Every entry in this file is a machine-learned estimate of what the listed functional would return, not a calculated or measured result. Some random noise has been added.

If surrogate r2SCAN is used for a layer of Sr(001) on a substrate of TiC(001) (rock salt structure) with an amount of C equivalent to 2.50 ML sandwiched between them (remark: not checked against measurements), the resulting work of separation after relaxation is about 0.93 J/m2.
Result for the Nb(110)/Ta2C(01-11) (anti-CdI2 structure) interface with 0.83 ML of C (remark: this method has passed no lab check, and failed one on pairs that react), surrogate r2SCAN+rVV10 level, work of adhesion (energy per area to part the interface into relaxed surfaces, leaving the impurity where the energy is lower): about 3.9 J/m2.
Surrogate r2SCAN predicts the work of separation for a film of Sb(0001) on wurtzite-type ZnO(10-10) with Cl at a dose of 9.9e14 cm^-2 at the interface (remark: not checked against measurements) to be 0.1 J/m².
Surrogate r2SCAN+rVV10 relaxed film-substrate work of separation for the Pd(111)/KTaO3(110) (cubic perovskite structure) boundary decorated with a sheet density of 5.9e14 H atoms per cm² (remark: this method failed a lab check: a work of adhesion's change between two substrates): about 0.8 J/m2.
The surrogate r2SCAN+rVV10 functional places the work of separation after relaxation for the CoAl(110)/Al-ended AlB2(0001) (aluminium diboride structure) boundary decorated with an amount of N equivalent to 0.19 ML (remark: this method has passed no lab check, and failed one on pairs that react) at 2.5 J/m².
The predicted work of separation after relaxation for Sr(111) on C-ended tungsten carbide-type WC(0001) with N at a dose of 3.4e14 cm^-2 where the two meet (remark: not checked against measurements), using surrogate r2SCAN, is 3.4 J/m2.
The surrogate r2SCAN+rVV10 number for the relaxed separation energy per unit area of Y2O3(110) (bixbyite structure) covered first with 2.5 atoms/nm² of O and then with Pd(001) (remark: this method failed a lab check: a work of adhesion's change between two substrates) is 1.8 J/m².
